Estimates, from a fitted model

Columns: ML-estimated ε_0; ML-estimated enthalpy of formation [eV/atom]; ML-estimated Debye temperature [K]
Sr3Nb3Bi2N3O9: 55, -2.23, 360
Al12GeO20: 9.2, -3.34, 850
BaNb2TiO8 (space group P2/c): 60, -3.13, 430
Mg11Ni2H4C2O19: 8.3, -2.36, 660
SrTaO2P: 41.7, -2.52, 370
Rb2NiS2: 7.3, -1.01, 190
Ba2DyNbCe0.0072Pr0.0108O6.04 (space group I4/m): 39.9, -3.42, 410
Cu2CoSi2O7 (space group P-421m): 6.9, -2.08, 470
NbCu0.007Bi0.95B0.05P0.006O4.022: 55, -2.25, 340
Ba2DyV0.5Nb0.5Ce0.018O6.04: 31.2, -3.34, 410
Ba0.95Ca0.05ZrO3: 52, -3.69, 540
PbSn0.2Ti0.8O3: 195, -2.35, 310
Be0.2Mg0.8O: 9.8, -3.11, 930
BaZr0.27Si0.73O3: 13.8, -3.47, 410
Cr2Si0.7Ge0.3O4: 9.4, -2.39, 580
YTiNbO6: 25.2, -3.37, 520